Learned estimates of DFT results for known or invented materials:

With ML-r2SCAN+rVV10, we obtain for KCuHF2 (Cm) a bulk modulus K of 47 GPa. Calculations on Ti3TaFe8AsSi3 (P21/c) with ML-r2SCAN yield a bulk modulus K of 249 GPa. Calculations on Zr3Ni6Al2 (Im-3m) with ML-r2SCAN yield a bulk modulus K of 156 GPa. Calculations on orthorhombic Pt$_3$Sc$_4$Sn (C222) with ML-r2SCAN yield a bulk modulus K of 122 GPa. Calculations on monoclinic AsO$_6$Pb$_2$Tm (C2/m) with ML-r2SCAN yield a bulk modulus K of 156 GPa. With ML-r2SCAN, we obtain for Nb2Co2GeIn (Pmma) a bulk modulus K of 156 GPa. With ML-r2SCAN+rVV10, we obtain for monoclinic Os$_4$P$_3$S$_3$Se$_2$ (Pm) a bulk modulus K of 195 GPa. Calculations on ScNbCu (P4/nmm) with ML-r2SCAN yield a bulk modulus K of 111 GPa. With ML-r2SCAN, we obtain for tetragonal As$_4$Fe$_{15}$Ni$_{15}$Y$_6$ (I4mm) a bulk modulus K of 133 GPa. With ML-r2SCAN, we obtain for MgPd3Ga2 (P212121) a bulk modulus K of 133 GPa. Calculations on hexagonal Ba$_3$Cs$_{12}$K$_2$ (P6$_3$/mmc) with ML-r2SCAN+rVV10 yield a bulk modulus K of 8 GPa. Calculations on YMgGa7Ag12 (P4/m) with ML-r2SCAN yield a bulk modulus K of 92 GPa. Calculations on orthorhombic Ca$_3$Ga$_6$Pt$_5$ (Pmmn) with ML-r2SCAN yield a bulk modulus K of 107 GPa. With ML-r2SCAN, we obtain for Rb2NbO2F3 (Pnma) a bulk modulus K of 39 GPa. With ML-r2SCAN+U+rVV10, we obtain for Mg3Si2O5Cl4 (P31m) a bulk modulus K of 44 GPa. With ML-r2SCAN, we obtain for trigonal B$_4$Os$_3$RuSe$_2$Tc$_6$ (P31m) a bulk modulus K of 227 GPa. With ML-r2SCAN, we obtain for trigonal CoMnO$_3$Zn$_3$Zr (P$\bar{3}$m1) a bulk modulus K of 132 GPa. Calculations on orthorhombic FeInY (Cmcm) with ML-r2SCAN yield a bulk modulus K of 75 GPa. With ML-r2SCAN, we obtain for Al6FeRu2Pt6 (P-1) a bulk modulus K of 207 GPa. With ML-r2SCAN, we obtain for monoclinic B$_3$Ca$_{16}$N$_{16}$O$_3$ (C2/m) a bulk modulus K of 89 GPa. Calculations on trigonal Ca$_3$Ge$_2$NbO$_9$ (P$\bar{3}$m1) with ML-r2SCAN+U yield a bulk modulus K of 191 GPa. With ML-r2SCAN, we obtain for Bi2AgIn8 (P4/mmm) a bulk modulus K of 44 GPa. With ML-r2SCAN, we obtain for monoclinic Al$_{11}$Sn$_8$ (P2/m) a bulk modulus K of 59 GPa. With ML-r2SCAN, we obtain for cubic antiperovskite HNa$_3$Se a bulk modulus K of 28 GPa. Calculations on Mg4CuNi4As6 (P1) with ML-r2SCAN yield a bulk modulus K of 95 GPa. With ML-r2SCAN, we obtain for hexagonal Ga$_7$N$_{13}$Ti$_3$Zn$_3$ (P6$_3$) a bulk modulus K of 176 GPa. Calculations on monoclinic Ag$_2$Ba$_2$Se$_5$U (C2/m) with ML-r2SCAN+rVV10 yield a bulk modulus K of 46 GPa. Calculations on tetragonal Co$_9$Ti$_4$Zn$_3$ (I4/mmm) with ML-r2SCAN yield a bulk modulus K of 164 GPa. Calculations on CsSbS2 (P21/c) with ML-r2SCAN yield a bulk modulus K of 15 GPa. With ML-r2SCAN, we obtain for HfSc4Ti9InGa9 (Cm) a bulk modulus K of 105 GPa. With ML-r2SCAN, we obtain for monoclinic Ag$_7$Au$_7$Pd$_6$ (C2/m) a bulk modulus K of 143 GPa. With ML-r2SCAN, we obtain for tetragonal In$_2$Pd$_9$V (P4/mmm) a bulk modulus K of 168 GPa.